the junction between In₀.₁₈₇₅Ga₀.₈₁₂₅As₀.₇₅P₀.₂₅ and In₀.₀₆₂₅Al₀.₉₃₇₅As₀.₆₈₇₅P₀.₃₁₂₅, strained to GaAs (110) was studied in ML-HSE06 + SOC, where its predicted bandgap of In₀.₀₆₂₅Al₀.₉₃₇₅As₀.₆₈₇₅P₀.₃₁₂₅ equals 2.00 eV.